Surrogate-model predictions

Within ML-estimated r²SCAN, diffusion of the Sc_Ca-V_Ca complex in CaF₂ (calcium fluoride) (Fm-3m) (fluorite-type, charge state -1) is found to have a migration barrier of 2.44 eV.

Within ML-r²SCAN, K hopping between interstitial positions in InP (indium(III) phosphide) (charge state +1) is found to have a migration barrier of 1.19 eV.

Within ML-predicted r²SCAN, Ta migration by the interstitial mechanism in ZrO2 (P21/c) (monoclinic, charge +3) is found to have a migration barrier of 2.5 eV.

Diffusion of the Co_Si-V_Si complex in SiC (silicon carbide) (F-43m) (3C, charge state +1) was studied in estimated r²SCAN, where its migration barrier equals 5.42 eV.

Within ML-predicted r²SCAN, Pd migration by the interstitial mechanism in Y2O3 (Ia-3) (bixbyite, charge +4) is found to have a migration barrier of 1.97 eV.

Diffusion of the Ta_Be-V_Be complex in BeO (beryllia) (P6₃mc) (wurtzite, charge state +1) was studied in ML-r²SCAN, where its migration barrier equals 3.22 eV.

Within estimated r²SCAN, Na hopping between interstitial positions in LiTaO₃ (lithium tantalate) (R3c) (rhombohedral, charge state +1) is found to have a migration barrier of 1.75 eV.

Within estimated r²SCAN, diffusion of the O_W-V_W complex in W (tungsten) is found to have a migration barrier of 1.74 eV.

Sn hopping between interstitial positions in GaP (gallium(III) phosphide) (charge state +4) was studied in ML-estimated r²SCAN, where its migration barrier equals 1.97 eV.

Within ML-r²SCAN, diffusion of the N_O-V_O complex in HfO₂ (hafnia) (Pca2₁) (polar orthorhombic, charge state +1) is found to have a migration barrier of 1.41 eV.

Se hopping between interstitial positions in SrTiO₃ (STO) (I4/mcm) (tetragonal, charge state +2) was studied in estimated HSE, where its migration barrier equals 1.13 eV.

Within ML-r²SCAN, Sn hopping between interstitial positions in ZnSe (zinc(II) selenide) (charge state 0) is found to have a migration barrier of 0.71 eV.

Within ML-r²SCAN, diffusion of the As_O-V_O complex in Al₂O₃ (aluminum oxide) (R-3c) (corundum, charge state +1) is found to have a migration barrier of 2.9 eV.

Nb hopping between interstitial positions in ZnTe (zinc telluride) (charge state +2) was studied in ML-estimated r²SCAN, where its migration barrier equals 1.51 eV.

Diffusion of the W_Cd-V_Cd complex in CdTe (cadmium telluride) (charge state +2) was studied in ML-estimated r²SCAN, where its migration barrier equals 1.77 eV.

Fe hopping between interstitial positions in ZrSiO₄ (zirconium orthosilicate) (I4₁/amd) (zircon-type, charge state +2) was studied in ML-predicted HSE, where its migration barrier equals 0.45 eV.

Within ML-estimated HSE, Cl migration by the vacancy mechanism in Y3Al5O12 (Ia-3d) (garnet, on O's site, paired with a vacancy of O, charge +1) is found to have a migration barrier of 3.71 eV.

Hf hopping between interstitial positions in In₂O₃ (indium(III) oxide) (Ia-3) (bixbyite, charge state +2) was studied in ML-predicted r²SCAN, where its migration barrier equals 1.96 eV.

Diffusion of the Cl_O-V_O complex in Sc₂O₃ (scandia) (Ia-3) (bixbyite, charge state +3) was studied in ML-estimated HSE, where its migration barrier equals 1.98 eV.

Ga migration by the interstitial mechanism in Ge (Fd-3m) (diamond-cubic, charge -1) was studied in ML-predicted r²SCAN, where its migration barrier equals 0.79 eV.

Al hopping between interstitial positions in GeO₂ (germania) (P4₂/mnm) (rutile, charge state +1) was studied in ML-predicted r²SCAN, where its migration barrier equals 1.15 eV.

P migration by the interstitial mechanism in WSe2 (P63/mmc) (bulk 2H, charge +1) was studied in ML-r²SCAN, where its migration barrier equals 1 eV.

Mn hopping between interstitial positions in BAs (boron arsenide) (F-43m) (zinc-blende, charge state +2) was studied in ML-estimated r²SCAN, where its migration barrier equals 1.77 eV.

Within surrogate r²SCAN, W hopping between interstitial positions in GaN (gallium(III) nitride) (charge state +1) is found to have a migration barrier of 1.2 eV.